compound, space group, case, method, remark, result
Co/Ge (111), -, -, ML-DFT (r2SCAN), -, interfacial energy γ 1.51 J/m^2
Mg (0001) on top of O-terminated PdCoO2 (0001), -, -, ML-r2SCAN+rVV10, this method failed a lab check, separation work 4.16 J/m^2
"In0.125Al0.8125Ga0.0625P/In0.0625Ga0.9375As0.75P0.25, (001) orientation, at the in-plane lattice constant of GaAs", -, -, ML-HSE06 + SOC, this method failed a lab check, band offset VBM(In0.125Al0.8125Ga0.0625P) − VBM(In0.0625Ga0.9375As0.75P0.25) -0.74 eV
Cu2InTe2 (copper indium telluride), "I4/mmm, #139", -, ML-r2SCAN+rVV10, -, elastic shear modulus 17.3 GPa
MoSr–HfO2 interface, -, -, ML-DFT (r2SCAN), a learned potential made the glass; this method failed a lab check, eWF 3.27 eV
Y2GeTe7, Cmm2, (010) surface, ML-r2SCAN+rVV10, -, WF 5.05 eV
La3CrS6 (lanthanum chromium sulfide), "Pnnm, #58", -, ML-r2SCAN and r2SCAN+rVV10, -, electronic part of the relative permittivity (εel) 8.00
intermetallic TiCr2, "Fd-3m, #227", -, ML-DFT (r2SCAN), -, unscreened plasma frequency 4.24 eV
Y2O3, R-3c, Zr on Y's site, ML-hybrid DFT (HSE06), further charges may be stable, (0/+1) charge transition level above the VBM 5.36 eV
Cu6SbAs, I213, (211) surface, ML-DFT (r2SCAN), -, WF 4.65 eV
intermetallic Ti3NbRu4, "Pmmm, #47", -, ML-DFT (r2SCAN), -, predicted band-gap energy 0.00 eV
B2 ErMg (100) on top of orthorhombic Te2SO7 (110), -, -, ML-r2SCAN+rVV10 with HSE06 band edges, this method failed a lab check; 4f levels left out, n-type Schottky barrier height 1.90 eV